These calculated values have been blurred a little, so none is exact

Formula & Symmetry & Case & Functional & Remark & Result \\
\hline
HfZrO4 & Pc & Al on Zr's site next to interstitial H, an ordered alloy & approximate HSE06 & - & E$_{bind}$ (neutral defects, isolated defects minus complex) 4.64 eV \\
4H-silicon carbide & - & P-vacancy pair (P$_\text{Si}$–Vac$_\text{Si}$) & approximate HSE06 & P_Si–v_Si can rearrange into a lower defect; v_Si can rearrange into a lower defect & E$_{bind}$ (neutral defects, isolated defects minus complex) 2.37 eV \\
monoclinic HfO2 & P21/c & Ta on Hf's site next to interstitial N & approximate HSE06 & Ta_Hf–N_i can rearrange into a lower defect; N_i(-3) can rearrange into a lower defect; the host may rearrange around N_i(-3); N_i can rearrange into a lower defect & E$_{bind}$ (Ta$_\text{Hf}$ (q = 0) + N$_\text{i}$ (q = -3) -> (Ta$_\text{Hf}$–N$_\text{i}$) (q = -3), isolated defects minus complex) 0.42 eV \\
wurtzite aluminum nitride & - & Sc-vacancy pair (Sc$_\text{Al}$–Vac$_\text{Al}$) & approximate HSE06 & Sc_Al–v_Al can rearrange into a lower defect; v_Al can rearrange into a lower defect & E$_{bind}$ (neutral defects, isolated defects minus complex) -0.04 eV \\